# Output of a DFT surrogate for materials that may not exist

Calculations on monoclinic Sc$_2$O$_2$(O$_2$) in #12 with ML-r²SCANh (remark: without LO-TO splitting) yield a highest zone-center phonon of 941 cm-1. With ML-hybrid DFT (HSE06), we obtain for N on the S site (N$_{S}$) in hexagonal ZrS$_2$ (zirconium disulphide) in #194 (remark: further charges may be stable) a transition level above valence band (0/-1) of 0.09 eV. With ML-r²SCAN+rVV10 with HSE06 band edges, we obtain for interstitial H (H$_{i}$) in orthorhombic K$_3$NaSe$_4$ in #71 (in the growth that favours it most) (remark: further charges may be stable) a formation energy with Fermi level in mid gap of 0.98 eV. With ML-r²SCAN+rVV10, we obtain for CsCeSe2 in R-3m (remark: without LO-TO splitting) a highest zone-center phonon of 164 cm-1. Calculations on bilayer NbCrSe5 with ML-r²SCAN+rVV10 (remark: this method failed a lab check) yield a work of separation of 0.411 J/m². Calculations on Sb on Te's site in GaTeI in Pnnm (in the growth that favours it most) with ML-r²SCAN+rVV10 with HSE06 band edges (remark: further charges may be stable) yield a formation energy with Fermi level in mid gap of 0.52 eV. Calculations on Rb2TaSe2S in C2/m with ML-r²SCAN+rVV10 yield an electron effective mass of 1.45 m_e. Calculations on the MgS$_{0.4375}$Te$_{0.5625}$/GaSb heterojunction, (001) orientation, at the in-plane lattice constant of In$_{0.0625}$Ga$_{0.9375}$Sb with ML-HSE06+SOC (remark: this method failed a lab check) yield a hole barrier from the first layer into the second of -1.65 eV. With ML-RPBE, we obtain for the (010) facet of orthorhombic Na$_2$ZnSe$_2$ in #72 an adsorption energy of N by RPBE of 2.49 eV. With ML-DFT (r2SCAN), we obtain for the Hf$_3$Si$_2$/CdSe(10-10) metal-semiconductor junction an interface energy of 0.17 J/m². Calculations on In0.1875Ga0.8125As0.0625P0.9375/In0.75Al0.25P on InP(001) with ML-HSE06+SOC (remark: this method failed a lab check) yield a hole barrier from the first layer into the second of 0.40 eV. Calculations on the (110) facet of cubic LiMnFeSn in #216 with ML-DFT (r2SCAN) yield a work function of 3.78 eV. With ML-DFT (r2SCAN), we obtain for SnHf on amorphous HfO2 (remark: a learned potential made the glass) a unrelaxed work of separation of 1.80 J/m². Calculations on trigonal Be$_2$Si$_8$C$_9$ in #156 with ML-DFT (r2SCAN) yield a shear modulus of 197 GPa. With ML-r²SCAN+rVV10 with HSE06 band edges, we obtain for Te on the Ba site (Te$_{Ba}$) in orthorhombic Ba$_4$TeS$_3$ in #65 (in the growth that favours it most) (remark: further charges may be stable) a formation energy with Fermi level in mid gap of 2.00 eV. Calculations on P63/mmc Cr2AlC(0001) on C2/m Zn2V2O7(021) with ML-r²SCAN+rVV10 with HSE06 band edges (remark: this method failed a lab check) yield an electron barrier of 0.35 eV. With ML-DFT (r2SCAN), we obtain for W$_3$Nb deposited on ZrO$_2$ (remark: a learned potential made the glass) a unrelaxed work of separation of 3.28 J/m². With ML-DFT (r2SCAN), we obtain for the (001) facet of orthorhombic SrB$_2$O$_4$ (strontium metaborate) in #60 an ionization potential of 6.13 eV. Calculations on amorphous Rh49Ta30Mg14Sc7 oxide with ML-hybrid DFT (HSE06) (remark: a learned potential made the glass) yield a predicted gap with tail states of 4.03 eV. Calculations on the (100) facet of orthorhombic GeSe (germanium(II) selenide) in #63 (from the bulk band edges) with ML-r²SCAN+rVV10 yield an ionization potential of 4.66 eV. With ML-DFT (r2SCAN), we obtain for monoclinic ZnAl$_2$SiS$_6$ in #15 (at 300 K) an isotopically pure lattice thermal conductivity of 2.75 W/(m K). With ML-r²SCAN+rVV10 on a learned potential's paths, we obtain for S migration by the interstitial mechanism in CdZn3S4 in P-43m (path: the easiest) a migration barrier of 0.51 eV. Calculations on the (0001) facet of rhombohedral Mn$_3$FeCo$_4$Gd$_2$ in #166 with ML-DFT (r2SCAN) yield a work function of 2.82 eV. With ML-DFT (r2SCAN), we obtain for RbLi3BiC3 in P1 a hole mass of 0.69 m_e. Calculations on a-Si$_{0.73}$Sc$_{0.18}$Y$_{0.09}$O$_{1.865}$ with ML-DFT (r2SCAN) (remark: a learned potential made the glass) yield a formation energy of -3.11 eV/atom. Calculations on the (112) facet of tetragonal La$_3$AmN$_4$ in #115 with ML-DFT (r2SCAN) yield a surface energy of 0.84 J/m2. Calculations on hexagonal BaMg$_2$Al$_6$O$_{12}$ in #174 with ML-hybrid DFT (HSE06) yield a formation energy of -3.07 eV/atom. With ML-DFT (r2SCAN), we obtain for the (012) facet of triclinic K$_7$NaNb$_8$O$_{16}$F$_{16}$ in #1 (from the bulk band edges) an ionization potential of 6.84 eV. With ML-r²SCAN+U, we obtain for Sr2CrAsS6 in P21/c a bulk modulus of 57 GPa. With ML-DFT (r2SCAN), we obtain for CoSn2 on GaSb(110) an interface energy of 0.61 J/m². With ML-DFT (r2SCAN), we obtain for the TaIr/AlP(110) metal-semiconductor junction an interface energy of 1.14 J/m². With ML-r²SCAN+rVV10 with HSE06 band edges, we obtain for the CaS(100)/LuN(100) interface, fit 2 a valence offset (film less substrate) of -1.59 eV.